Surrogate-model predictions

We ran surrogate r2SCAN+rVV10 on Co (0001) deposited on Ta₂O₅ (111) (remark: this method failed a lab check: a work of adhesion's change between two substrates) and found that its work of separation is 1.23 J/m^2. When hexagonal Ti₂AlN (0001) on an orthorhombic MgB₇ (001) substrate is calculated with surrogate r2SCAN+rVV10 (remark: this method failed a lab check: work of separation), the work of separation is 4.02 J/m^2. We ran surrogate r2SCAN+rVV10 on cubic Ag (111) on a hexagonal InN (10-10) substrate (remark: this method failed a lab check: work of separation) and found that its work of separation is 1.54 J/m^2. When hexagonal AlTi₄N₃ (0001) on a cubic K (100) substrate is calculated with surrogate r2SCAN+rVV10, the work of separation is 1.05 J/m^2. We ran surrogate r2SCAN+rVV10 on cubic CoGa (110) on a cubic Ag (100) substrate and found that its work of separation is 2.35 J/m^2. When Pnma IrGe(011) on Cmc21 Mg2PN3(100) is calculated with surrogate r2SCAN+rVV10 (remark: this method failed a lab check: work of separation), the work of separation is 1.61 J/m^2. We ran surrogate r2SCAN+rVV10 on cubic YAg (100) on a hexagonal YCu₅ (10-10) substrate and found that its work of separation is 3.01 J/m^2. We ran surrogate r2SCAN+rVV10 on Fd-3m YIr2(110) on Pmmn Cu3Al(100) and found that its work of separation is 3.49 J/m^2. We ran surrogate r2SCAN+rVV10 on orthorhombic Nb₅B₆ (010) on a monoclinic ZrO₂ (110) substrate (remark: this method failed a lab check: work of separation) and found that its work of separation is 2.18 J/m^2. When P42/mnm MgF2(110) on P-3m1 BaMg2P2(0001) is calculated with surrogate r2SCAN+rVV10, the work of separation is 0.68 J/m^2. When cubic Nb₃Te (110) on an orthorhombic Fe₃C (010) substrate is calculated with surrogate r2SCAN+rVV10, the work of separation is 4.56 J/m^2. When I4/mcm Ni2B(101) on R-3m SrZrN2(10-14) is calculated with surrogate r2SCAN+rVV10 (remark: this method failed a lab check: work of separation), the work of separation is 2.35 J/m^2. We ran surrogate r2SCAN+rVV10 on tetragonal NbTe₄ (100) on a trigonal SrMg₂N₂ (0001) substrate (remark: this method failed a lab check: work of separation) and found that its work of separation is 0.64 J/m^2. We ran surrogate r2SCAN+rVV10 on tetragonal FePd (101) on a rhombohedral Bi (0001) substrate and found that its work of separation is 1.32 J/m^2. When tetragonal KrF₂ (101) on a cubic Cu₃NbS₄ (100) substrate is calculated with surrogate r2SCAN+rVV10, the work of separation is 0.65 J/m^2. When Fm-3m Rh(100) on Pm-3m MgAu(111) is calculated with surrogate r2SCAN+rVV10, the work of separation is 3.23 J/m^2. When hexagonal Ti₃Al (0001) on a monoclinic TaSb₂ (001) substrate is calculated with surrogate r2SCAN+rVV10, the work of separation is 3.68 J/m^2. When Fm-3m Cu(110) on Pnma ThS2(001) is calculated with surrogate r2SCAN+rVV10 (remark: this method failed a lab check: work of separation), the work of separation is 1.63 J/m^2. When cubic Co (110) on a cubic PdGa (110) substrate is calculated with surrogate r2SCAN+rVV10, the work of separation is 3.61 J/m^2. When Im-3 IrAs3(110) on C2/c Ta2O5(111) is calculated with surrogate r2SCAN+rVV10, the work of separation is 0.94 J/m^2. When cubic Mo₃Al₂C (110) on a cubic KTaO₃ (110) substrate is calculated with surrogate r2SCAN+rVV10 (remark: this method failed a lab check: work of separation), the work of separation is 1.82 J/m^2. When Pm-3m ScPt3(100) on F-43m AlAs(110) is calculated with surrogate r2SCAN+rVV10 (remark: this method failed a lab check: work of separation), the work of separation is 2.63 J/m^2. When orthorhombic Ir₂Si (010) on a cubic Cu₃TaSe₄ (100) substrate is calculated with surrogate r2SCAN+rVV10 (remark: this method failed a lab check: work of separation), the work of separation is 1.32 J/m^2. When Fd-3m ZrMo2(110) on Pnma NiGe(101) is calculated with surrogate r2SCAN+rVV10, the work of separation is 4.15 J/m^2. We ran surrogate r2SCAN+rVV10 on hexagonal SrAg₅ (11-21) on a tetragonal W₅Si₃ (101) substrate and found that its work of separation is 2.71 J/m^2. When P4/mmm CoPt(001) on I-42d CdSiAs2(110) is calculated with surrogate r2SCAN+rVV10 (remark: this method failed a lab check: work of separation), the work of separation is 3.06 J/m^2. When cubic PtSn₂ (110) on a monoclinic Bi₂In₄S₉ (001) substrate is calculated with surrogate r2SCAN+rVV10 (remark: this method failed a lab check: work of separation), the work of separation is 0.68 J/m^2. We ran surrogate r2SCAN+rVV10 on cubic NiSi₂ (111) on an orthorhombic BaBr₂ (100) substrate (remark: this method failed a lab check: work of separation) and found that its work of separation is 0.39 J/m^2. When Pm-3n Mo3Si(100) on P6/mmm HfB2(11-20) is calculated with surrogate r2SCAN+rVV10, the work of separation is 5.05 J/m^2. When F-43m AlSb(110) on Fd-3m ZnGa2O4(110) is calculated with surrogate r2SCAN+rVV10, the work of separation is 1.61 J/m^2. When P63/mmc SrIn2P2(0001) on C2/c CaGa4O7(110) is calculated with surrogate r2SCAN+rVV10, the work of separation is 1.63 J/m^2. When C2/m TaTe2(20-1) on Pm-3m RbCaF3(110) is calculated with surrogate r2SCAN+rVV10 (remark: this method failed a lab check: work of separation), the work of separation is 0.27 J/m^2.